Output of a DFT surrogate for known or invented materials (not first-principles results):

ML-r²SCAN run on melt-quenched amorphous Ge-Ga-O (cation ratio Ge:Ga = 76:24) (remark: a learned potential made the glass) finished: total dielectric constant (electronic + ionic) = 6.95
ML-r2SCANh run on MoK₂O₃ in P-3 finished: low-frequency dielectric constant = 7.6
ML-r²SCAN run on Al₂Rh₅Sc₃ in P4/mbm finished: compression modulus = 163 GPa
ML-r²SCAN run on Sn₃AuBa in I4mm finished: E_form = -0.56 eV atom⁻¹